Estimates from a network trained on simulations

Li5MgPt6 [C2/m] by ML-DFT (r2SCAN) → absorption cross section per particle volume (C_abs/V) for a small sphere immersed in water, 700 to 1350 nm 4.25 μm²/μm³